Q: What does ML-r²SCAN+rVV10 give for the (011) surface of K3InSb2 [Ibam]?
A: The IP is 3.24 eV.

Task: estimate the ML-r2SCAN result for the (010) surface of As₂MgSn [Pca2₁].
Answer: IP 5.38 eV